Estimates from a network trained on simulations for known or invented materials:

According to ML-r²SCAN+U+rVV10 shifted to the HSE06 gap, Co₂RbCsCl₆ [C2/c] has a Δn at 589 nm of 0.028.